Estimated by a model fitted to DFT

Task: estimate the ML-estimated DFT-HSE06 result for a complex of substitutional sulfur and substitutional iodine (S_C–I_C) in diamond (C).
Answer: pair binding energy (I_C[1+] + S_C[1+] → (I_C-S_C)[2+], positive means attraction) 0.62 eV

Task: estimate the ML-DFT-HSE06 result for vacancy-mediated cobalt diffusion on the silicon sublattice in 4H-SiC (P63mc) (neutral).
Answer: migration barrier 4.32 eV